ML estimates for possibly hypothetical materials (not first-principles results):

ML-r2SCAN gives the a-SiO₂/a-HfO₂ heterostructure with a ternary oxide interlayer of 75 cation% Yb and 25 cation% Sn (remark: a learned potential made the glass; this method failed a lab check; the HfO2 is largely crystalline) a threshold voltage shift of -0.196 V. ML-r2SCAN gives amorphous SiO2/HfO2 with an oxide layer of 75% Te and 25% Nb (remark: a learned potential made the glass; this method failed a lab check; the HfO2 is largely crystalline) a threshold voltage shift of -0.803 V. ML-r2SCAN predicts that a-SiO₂/a-HfO₂ (Y oxide layer, 3.6×10¹⁴ cations cm⁻²) (remark: a learned potential made the glass; this method failed a lab check; the HfO2 is largely crystalline) has a threshold voltage shift of -0.389 V. ML-r2SCAN predicts that the a-SiO₂/a-HfO₂ heterostructure with a ternary oxide interlayer of 75 cation% Mo and 25 cation% Ga (remark: a learned potential made the glass; this method failed a lab check; the HfO2 is largely crystalline) has a threshold voltage shift of -0.110 V. ML-r2SCAN predicts that the a-SiO₂/a-HfO₂ heterostructure with a ternary oxide interlayer of 75 cation% P and 25 cation% Lu (remark: a learned potential made the glass; this method failed a lab check; the HfO2 is largely crystalline) has a threshold voltage shift of -0.378 V. ML-r2SCAN predicts that an amorphous SiO₂/HfO₂ stack with a layer of polonium oxide (remark: a learned potential made the glass; this method failed a lab check; the HfO2 is largely crystalline) has a threshold voltage shift of -0.844 V. ML-r2SCAN gives the a-SiO₂/a-HfO₂ heterostructure with a ternary oxide interlayer of 50 cation% Ca and 50 cation% Yb (remark: a learned potential made the glass; this method failed a lab check; the HfO2 is largely crystalline) a threshold voltage shift of -0.602 V. ML-r2SCAN predicts that the a-SiO₂/a-HfO₂ heterostructure with a ternary oxide interlayer of 75 cation% Ga and 25 cation% Bi (remark: a learned potential made the glass; this method failed a lab check; the HfO2 is largely crystalline) has a threshold voltage shift of -0.164 V.